# Predictions of a model fitted to DFT for possibly hypothetical materials (not simulated directly)

With ML-hybrid DFT (HSE06), we obtain for a tin atom occupying an indium lattice site in ZrAuIn (F-43m) (remark: further charges may be stable) a transition level below conduction band (+1/0) of 0.02 eV.
With ML-r²SCAN with HSE06 band edges, we obtain for Cl on O's site in BiAsO4 (P21/c) (remark: further charges may be stable) a transition level below conduction band (+1/0) of 1.69 eV.
With ML-r²SCAN+rVV10 with HSE06 band edges, we obtain for a fluorine atom occupying a tellurium lattice site in NaPrTe2 (Fd-3m) (remark: further charges may be stable; 4f levels left out) a transition level below conduction band (+1/0) of 0.02 eV.
With ML-r²SCAN with HSE06 band edges, we obtain for a magnesium atom occupying a scandium lattice site in scandium tantalate (ScTaO4) (P2/c) (remark: further charges may be stable) a transition level below conduction band (+1/0) of 5.09 eV.